Compound & Theory & Remark & n-type SBH [eV] \\
\hline
monolayer Bi2Te3 on ZrSiS & ML-r2SCAN+rVV10 with HSE06 band edges & this method failed a lab check & -0.26 \\